Machine-learning estimates, not calculations

ML-estimated r²SCAN+rVV10 predicts that cubic BaNbO3(100) on top of tetragonal Ba2Nb5O9(001) has a work of separation (WoS) of 2.9 J m-2.

ML-estimated r²SCAN+rVV10 gives cubic NdTe(100) on top of cubic RbF(100) (remark: this method failed a lab check: work of separation) a work of separation (WoS) of 0.3 J m-2.

ML-estimated r²SCAN+rVV10 predicts that I-4 Zr3Te(100) on Pnma Pd3B(001) has a work of separation (WoS) of 3.3 J m-2.

ML-estimated r²SCAN+rVV10 gives Pbcn W2C(010) on P63/mmc V2GaC(0001) a work of separation (WoS) of 5.5 J m-2.

ML-estimated r²SCAN+rVV10 gives hexagonal Zr(0001) on top of tetragonal BaCu2O2(100) (remark: this method failed a lab check: work of separation) a work of separation (WoS) of 2.2 J m-2.

ML-estimated r²SCAN+rVV10 predicts that cubic Rb2O(111) on top of rhombohedral KSmS2(0001) has a work of separation (WoS) of 0.6 J m-2.

ML-estimated r²SCAN+rVV10 gives orthorhombic LaCrO3(001) on top of tetragonal BaTiO3(110) a work of separation (WoS) of 3.1 J m-2.

ML-estimated r²SCAN+rVV10 predicts that hexagonal TaB2(10-11) on top of rhombohedral RbLaSe2(0001) (remark: this method failed a lab check: work of separation) has a work of separation (WoS) of 0.3 J m-2.

ML-estimated r²SCAN+rVV10 predicts that cubic ScPd3(111) on top of tetragonal CoPt(001) has a work of separation (WoS) of 3.5 J m-2.

ML-estimated r²SCAN+rVV10 predicts that tetragonal SrNb4O6(001) on top of cubic Ir3Ge7(110) has a work of separation (WoS) of 1.4 J m-2.

ML-estimated r²SCAN+rVV10 predicts that cubic PaIr3(100) on top of trigonal Co2AlSi2(0001) has a work of separation (WoS) of 4.7 J m-2.

ML-estimated r²SCAN+rVV10 predicts that hexagonal Zr5Ge3(10-10) on top of orthorhombic YScO3(001) (remark: this method failed a lab check: work of separation) has a work of separation (WoS) of 2.7 J m-2.

ML-estimated r²SCAN+rVV10 gives trigonal GeO2(01-11) on top of orthorhombic Cs2P3(001) a work of separation (WoS) of 1 J m-2.

ML-estimated r²SCAN+rVV10 gives cubic Al(111) on top of monoclinic HfZrO4(001) [ferroelectric hafnia (100)] (remark: this method failed a lab check: work of separation) a work of separation (WoS) of 1.2 J m-2.

ML-estimated r²SCAN+rVV10 gives R-3c IrF3(01-12) on R-3c Cr2O3(01-12) a work of separation (WoS) of 1.9 J m-2.

ML-estimated r²SCAN+rVV10 predicts that Li(110) on top of BaO(001) (remark: this method failed a lab check: a work of adhesion's change between two substrates) has an interfacial cleavage energy of 0.8 J m-2.

ML-estimated r²SCAN+rVV10 predicts that P21/m TiS3(10-1) on F-43m SiC(110) has a work of separation (WoS) of 1.2 J m-2.

ML-estimated r²SCAN+rVV10 predicts that tetragonal Mn2Au(110) on top of hexagonal NbN(10-11) has a work of separation (WoS) of 3 J m-2.

ML-estimated r²SCAN+rVV10 gives W(110) on top of ReB2(10−10) (remark: this method has passed no lab check, and failed one on pairs that react) an interfacial cleavage energy of 5.8 J m-2.

ML-estimated r²SCAN+rVV10 gives hexagonal AlTi4N3(0001) on top of cubic TbZn(111) a work of separation (WoS) of 3.3 J m-2.

ML-estimated r²SCAN+rVV10 predicts that P-3m1 SnSe2(0001) on I41/amd ScPO4(100) has a work of separation (WoS) of 0.2 J m-2.

ML-estimated r²SCAN+rVV10 gives orthorhombic PtGe2(110) on top of cubic Mg2GeO4(110) (remark: this method failed a lab check: work of separation) a work of separation (WoS) of 1.7 J m-2.

ML-estimated r²SCAN+rVV10 gives hexagonal C(0001) on top of rhombohedral TeO3(0001) (remark: this method failed a lab check: work of separation) a work of separation (WoS) of 0.4 J m-2.

ML-estimated r²SCAN+rVV10 gives CuZn(110) on top of S-terminated Ti2SC(0001) (remark: this method has passed no lab check, and failed one on pairs that react) an interfacial cleavage energy of 1.4 J m-2.